Within ML-r²SCANh, BeHgSn2N4 (I-4) is found to have a static permittivity of 16.2.